Properties predicted by machine learning for known or invented materials.

With ML-r²SCAN with HSE06 band edges, we obtain for the Re2P/6H-SiC (0001) interface (remark: this method failed a lab check) an electron barrier of 1.01 eV.